Surrogate-model predictions

Within ML-HSE06, interstitial Na paired with a single Fe atom replacing Hf at nearest-neighbour distance in monoclinic HfO2 (remark: shallow levels aren't counted) is found to have a distance of the +1/0 level below the conduction band of 4.87 eV.
Within ML-predicted HSE06, interstitial H immediately neighbouring an extra Mn atom between lattice sites in alpha-Al2O3 (remark: shallow levels aren't counted) is found to have a CBM-referenced depth of ε(+2/+1) of 3.65 eV.